{"compound": "V₃OsHf", "space_group": "Cmcm", "method": "ML-r²SCAN", "bulk resistivity at room temperature [uOhm cm]": 33.9}
{"compound": "LaMgAlSiSn", "space_group": "I4/mmm", "method": "ML-r²SCAN", "bulk resistivity at room temperature [uOhm cm]": 52}
{"compound": "ScPdAs", "space_group": "Pnma", "method": "ML-PBEsol + spin-orbit coupling", "bulk resistivity at room temperature [uOhm cm]": 63}
{"compound": "Sc6CS2", "space_group": "P21/c", "method": "ML-r²SCAN", "bulk resistivity at room temperature [uOhm cm]": 149}
{"compound": "TiC (titanium monocarbide)", "space_group": "Fm-3m", "method": "ML-r²SCAN", "bulk resistivity at room temperature [uOhm cm]": 12.1}
{"compound": "LaMg₂", "space_group": "P6₃/mmc", "method": "ML-r²SCAN", "bulk resistivity at room temperature [uOhm cm]": 119}
{"compound": "GdIr₂B₂", "space_group": "Fddd", "method": "ML-GGA-PBEsol", "bulk resistivity at room temperature [uOhm cm]": 44.9}
{"compound": "Al₄TaN₅", "space_group": "Immm", "method": "ML-r²SCAN", "bulk resistivity at room temperature [uOhm cm]": 38.2}